{"compound": "Nb4InB2As", "space_group": "P-6m2, no. 187", "method": "ML-DFT-r2SCAN", "elastic shear modulus [GPa]": 107}
{"compound": "Cd4TeO3", "space_group": "R3m, no. 160", "method": "ML-DFT-r2SCAN", "elastic shear modulus [GPa]": 14}
{"compound": "Sr4IrPtAg2", "space_group": "P2/m, no. 10", "method": "ML-DFT-r2SCAN", "elastic shear modulus [GPa]": 19}
{"compound": "MgRh5Zn6", "space_group": "Immm", "method": "ML-DFT-r2SCAN", "elastic shear modulus [GPa]": 73}
{"compound": "Pr7Zr12Si2P9", "space_group": "I4/mmm, no. 139", "method": "ML-DFT-r2SCAN", "elastic shear modulus [GPa]": 57}
{"compound": "wesselsite (SrCuSi4O10)", "method": "ML-DFT-r2SCAN", "elastic shear modulus [GPa]": 38}
{"compound": "ZnSnSbAs", "space_group": "I212121, no. 24", "method": "ML-r²SCAN+rVV10", "elastic shear modulus [GPa]": 30}
{"compound": "Ta5Bi2Te2", "space_group": "P4/mmm", "method": "ML-r²SCAN+rVV10", "elastic shear modulus [GPa]": 27}
{"compound": "Sr6Sb3P", "space_group": "P21/c, no. 14", "method": "ML-r²SCAN+rVV10", "elastic shear modulus [GPa]": 13}
{"compound": "Cu2TeSe", "space_group": "Pca21, no. 29", "method": "ML-DFT-r2SCAN", "elastic shear modulus [GPa]": 15}
{"compound": "Ca2Pd2Sb", "space_group": "C2/c", "method": "ML-DFT-r2SCAN", "elastic shear modulus [GPa]": 26}
{"compound": "RbAg3Ge2", "space_group": "Pmmn, no. 59", "method": "ML-DFT-r2SCAN", "elastic shear modulus [GPa]": 18}